# Approximate values from a learned model for materials that may not exist

According to ML-r²SCAN with HSE06 band edges, a Fe substitutional on Na in monoclinic Na7TaS6 in Pc (remark: further charges may be stable) has a transition level above valence band (+1/0) of 2.2 eV.